A fitted model's guesses for real and hypothetical materials

crystal & functional & remark & conduction band discontinuity (insulator relative to the semiconductor) [eV] \\
\hline
a-BaMgO₂/single-layer MoTe₂ interface & ML-r²SCAN with hybrid band edges & a learned potential made the glass; this method failed a lab check & 2.83 \\
a-Si₀.₆Zn₀.₄O₁.₆/single-layer WS₂ interface & ML-r²SCAN with hybrid band edges & a learned potential made the glass; this method failed a lab check & 1.48 \\
a-Hf₀.₆Zr₀.₄O₂/InGaP₂ interface & ML-r²SCAN with hybrid band edges & a learned potential made the glass; this method failed a lab check & 1.76 \\
a-Mg₀.₉Ti₀.₁O₁.₁/4H-SiC interface & ML-r²SCAN with hybrid band edges & a learned potential made the glass; this method failed a lab check & 0.14 \\
a-Si₀.₉Sc₀.₁N₁.₃/Ga₂AsSb interface & ML-r²SCAN with hybrid band edges & a learned potential made the glass; this method failed a lab check & 2.29 \\
a-SrMgO₃/single-layer MoSe₂ interface & ML-r²SCAN with hybrid band edges & a learned potential made the glass; this method failed a lab check & 3.12 \\
a-Ti₀.₈Al₀.₂O₁.₉/single-layer MoS₂ interface & ML-r²SCAN with hybrid band edges & a learned potential made the glass; this method failed a lab check & 0.61 \\
a-Si₀.₉Er₀.₁O₁.₁₉N₀.₅₁/GaN interface & ML-r²SCAN with hybrid band edges & a learned potential made the glass; this method failed a lab check; 4f levels left out & 3.17 \\